Machine-learning estimates, not calculations

Calculations on a substitutional Sn dopant adjacent to a substitutional Cl dopant in diamond (C) with ML-estimated HSE06 yield a complex binding energy ((Cl_C-Sn_C) (q = +1) from Cl_C (q = +1) + Sn_C (q = 0), positive = bound) of 0.87 eV.

Calculations on a S atom occupying an O lattice site adjacent to a Li atom occupying a Ge lattice site in α-quartz GeO2 with ML-predicted HSE06 (remark: shallow levels aren't counted) yield a double donor level (+2/+1) above Ev of 1.85 eV.